# Approximate values from a learned model (not simulated directly)

- amorphous Ti0.7Ge0.3O2 deposited on Si: ML-r²SCAN with hybrid band edges (remark: a learned potential made the glass; this method failed a lab check) conduction band offset (Ti0.7Ge0.3O2 relative to Si) 0.52 eV
- amorphous Zr0.8Tb0.2O1.9 on GaN: ML-r²SCAN with hybrid band edges (remark: a learned potential made the glass; this method failed a lab check; 4f levels left out) conduction band offset (Zr0.8Tb0.2O1.9 relative to GaN) 1.37 eV
- amorphous Ga0.9Ta0.1Te1.6 deposited on 4H-SiC: ML-r²SCAN with hybrid band edges (remark: a learned potential made the glass; this method failed a lab check) conduction band offset (Ga0.9Ta0.1Te1.6 relative to 4H-SiC) 0.44 eV
- amorphous Sc0.9B0.1O1.5 deposited on InGaP2: ML-r²SCAN with hybrid band edges (remark: a learned potential made the glass; this method failed a lab check) conduction band offset (Sc0.9B0.1O1.5 relative to InGaP2) 2.05 eV